Estimates, from a fitted model

Columns: ML-estimated in-plane lattice constant [Å]; ML-estimated linear expansion coefficient [ppm/K]
hexagonal KRh (P-62m, #189): 5.222 27.9
cubic Bi(BH4)3 (Fm-3c, #226): 10.38 28.0
TiCuS2 (R-3m): 3.581 13.8
tetragonal MoCu (I41/amd, #141): 2.881 9.3
rhombohedral rubidium hexafluorophosphate (R-3, #148): 7.69 35.2
hexagonal AlPRh (P-62m, #189): 6.45 10.6
tetragonal Ge0.74V0.189Ta0.021O2 (P42/mnm, #136): 4.433 7.0
tetragonal Ba13Si6Ge8As22 (I-42m, #121): 8.82 12.2
Fe2SeO6 (P42/mnm): 4.691 8.8
NaCuGe2 (P4/mmm): 5.433 23.1
cubic PrMg13 (Fm-3c, #226): 12.01 20.6
tetragonal Eu0.03La0.97Au0.97Sb2 (P4/nmm, #129): 4.494 15.5
Gd4.6CoMg0.4 (F-43m): 12.02 14.1
BaNiPF (P4/nmm): 4.133 15.7
hexagonal CePbSc (P-62m, #189): 5.371 13.4
hexagonal YbNbCS (P63/mmc, #194): 3.416 9.4
KYbO2 (R-3m): 3.490 13.7
tetragonal TbFe2Pt5 (I4/mmm, #139): 4.040 10.8
cubic Pb0.35Ba0.475Zr0.65Ti0.525O3 (Pm-3m, #221): 4.103 8.7
tetragonal Pd5SnGe (P4/mmm, #123): 3.998 13.5
rhombohedral Sr9Sb4S15 (R3m, #160): 7.88 15.2
cubic LuFe4As12 (Im-3, #204): 8.22 11.1
rhombohedral Co0.4Ni1.6O6SbSc (R3, #146): 5.778 9.2
Mg3Ge8NiSi6 (P-62m): 7.07 10.6
tetragonal ErMn4Al8 (I4/mmm, #139): 8.96 13.2
CsCIO (I4/mcm): 8.55 33.4
La4IrNi (F-43m): 11.57 12.5
rhombohedral Ca3YB3O9 (R-3, #148): 10.88 8.3
tetragonal Sr0.9955Pr0.003Ti0.42Zr0.58O3 (I4/mcm, #140): 5.557 9.2
hexagonal LaNi2Sn9 (P6/mmm, #191): 7.93 15.7
cubic Gd6Ru23C (Fm-3m, #225): 7.52 7.8
RbAlS2 (R-3m): 8.64 23.4